Machine-learning estimates for possibly hypothetical materials (not calculations).

ML-r2SCAN+rVV10 predicts that a (20-21) slab of Tl2W3Te7I6 (space group P31m) has a specific surface energy of 0.18 J m⁻².
ML-r2SCAN+rVV10 predicts that Zn8Fe2Te5O5 (space group P3m1) has a B_0 of 76 GPa.